Rough figures, taken from calculations and perturbed at random.

Going by approximate r2SCAN (VASP, relaxed), the shift in the Schottky barrier for electrons for an amorphous Ni0.50Si0.50 contact on Si (sample 3) with P at void site 2 of the film, next to 1 Ni and 6 Si atoms should be about -0.2 eV.
Within approximate r2SCAN with HSE06 band edges, the Schottky barrier height for holes for TiSi2 on 3C-SiC(110) (remark: this method failed its lab check) comes to 1.99 eV.
We consider diffusion of interstitial beryllium in β-Ga2O3 (q=+2), for which the approximate DFT-r2SCAN migration energy barrier along the [0 1 0] direction is about 1.0 eV.
In the case of the In0.125Ga0.875As0.25P0.75/Al0.6875Ga0.3125As heterojunction, pseudomorphic on GaAs(001), the VBO (In0.125Ga0.875As0.25P0.75 − Al0.6875Ga0.3125As) from approximate HSE06+SOC is about 0.31 eV.
The approximate PBE0 result for the pairing energy (Hf(Si)× + Sn(Si)′ → (Hf(Si)–Sn(Si))′, positive if bound) of the Sn(Si)–Hf(Si) pair in low quartz (SiO2) (remark: the host may rearrange around Hf_Si–Sn_Si(-1)) is 0.1 eV.
Going by approximate DFT-r2SCAN, the interface segregation energy E_seg with respect to bulk Si for P in place of Ge or Si at the interface of Si0.5Ge0.5 on Si(001) (1.69×10¹⁴ per cm²) (remark: the alloy is an ordered stand-in) should be about -0.03 eV.
Approximate PBE0 puts the transition level ε(-/2-) measured from the VBM for Sc on Zr's site next to Si on Zr's site in monoclinic ZrO2 (P21/c) (remark: some electrons of Sc_Zr–Si_Zr(-2) may be the host's own) at about 4.92 eV.
For a system consisting of cubic PbS(100)/tetragonal Cu2CdGeSe4(001), the approximate r2SCAN+rVV10 with HSE06 band edges CBO (PbS − Cu2CdGeSe4) is -0.70 eV.
